Learned estimates of DFT results for possibly hypothetical materials (not simulated directly)

formula, space group, theory, mean lattice thermal conductivity with one isotope of each element at 300 K by the Boltzmann equation in r2SCAN [W/(m K)]
LuAgO2, "R-3m, #166", ML-r2SCAN meta-GGA, 14.1